Machine-learning estimates, not calculations

Formula & Method & Remark & Separation work [J m⁻²] \\
\hline
NaTaO$_3$(001)–Ba(110) interface & ML-r²SCAN+rVV10 & this method failed a lab check: a work of adhesion's change between two substrates & 1.22 \\